Estimated by a model fitted to DFT

dimolybdenum nitride (001)/cadmium tin arsenide (100) was studied in ML-r2SCAN+rVV10 (remark: this method failed a lab check: work of separation), where its W_sep equals 2.12 J/m2.
Within ML-r2SCAN+rVV10, PrMg(100)/Ti3Ge(110) is found to have a W_sep of 2.27 J/m2.
Cu3Au(110)/thulium oxide (110) was studied in ML-r2SCAN+rVV10 (remark: this method failed a lab check: work of separation), where its W_sep equals 1.79 J/m2.
strontium(111) on a tin monoxide (001) (litharge type) substrate was studied in ML-r2SCAN+rVV10 (remark: this method failed a lab check: a work of adhesion's change between two substrates), where its W_sep equals 0.58 J/m2.